Machine-learning estimates for possibly hypothetical materials (not first-principles results):

Fm-3m GeTe (100) covered by P-4m2 Ga₂AsP (100) [zincblende (110)] was studied in ML-r2SCAN+rVV10 with HSE06 band edges, where its hole barrier from the film into the substrate equals -0.73 eV.
Within ML-r2SCAN, CrRu₅Co₆ (P-1, No. 2) is found to have a Drude plasma frequency of 3.37 eV.
Within ML-r2SCAN, anticotunnite magnesium germanide is found to have an average linear thermal expansion coefficient at 300 K of 19.0 10⁻⁶/K.
Within ML-r2SCAN with HSE06 band edges, Hf₂Ga on a GaN (10-10) substrate (remark: this method failed a lab check) is found to have a φBn of 0.60 eV.